Calculated results with some random noise added

Si on Al's site next to Ti on Al's site in alpha-Al2O3 in R-3c was studied in approximate HSE06 (remark: some electrons of Si_Al(-3) may be the host's own), where its binding energy E$_{b}$ for Fermi energy at the conduction band edge (isolated defects minus complex) equals -0.37 eV.
Ca on Ga's site next to a vacancy of N in wurtzite GaN in P63mc was studied in approximate HSE06, where its binding energy E$_{b}$ for neutral defects (isolated defects minus complex) equals 3.74 eV.
Within approximate HSE06, Hf-site Si neighboring Hf-site La in ordered Hf$_{0.5}$Zr$_{0.5}$O$_{2}$ in Pc (ordered alloy phase) is found to have a binding energy E$_{b}$ for neutral defects (isolated defects minus complex) of 1.41 eV.